Surrogate-model predictions

Q: What does surrogate r²SCAN+rVV10 give for cubic Co₂MnSi (111) grown on hexagonal MoTe₂ (0001) (remark: this method failed a lab check: work of separation)?
A: The ideal work of separation (W_sep) is 1.5 J/m².

Task: estimate the surrogate r²SCAN+rVV10 result for cubic TiRe (100) grown on cubic Gd₂Ti₂O₇ (100) (remark: this method failed a lab check: work of separation).
Answer: ideal work of separation (W_sep) 2 J/m²

Q: What does surrogate r²SCAN+rVV10 give for P213 CoSi(110) on Pm-3m NbRh3(110)?
A: The ideal work of separation (W_sep) is 4.5 J/m².

Task: estimate the surrogate r²SCAN+rVV10 result for cubic PdCu₃ (110) grown on orthorhombic LaYO₃ (001) (remark: this method failed a lab check: work of separation).
Answer: ideal work of separation (W_sep) 1.4 J/m²

Q: What does surrogate r²SCAN+rVV10 give for monoclinic Pt₃Si (101̄) grown on hexagonal Ti₂GaC (0001)?
A: The ideal work of separation (W_sep) is 4.8 J/m².

Q: What does surrogate r²SCAN+rVV10 give for hexagonal Sr (0001) grown on hexagonal NiSb (101̄1)?
A: The ideal work of separation (W_sep) is 2 J/m².

Task: estimate the surrogate r²SCAN+rVV10 result for Pm-3m YbIn(111) on P212121 GeF2(101) (remark: this method failed a lab check: work of separation).
Answer: ideal work of separation (W_sep) 2.7 J/m²

Q: What does surrogate r²SCAN+rVV10 give for monoclinic ZrMo₂O₈ (201̄) grown on rhombohedral SmSI (0001)?
A: The ideal work of separation (W_sep) is 0.3 J/m².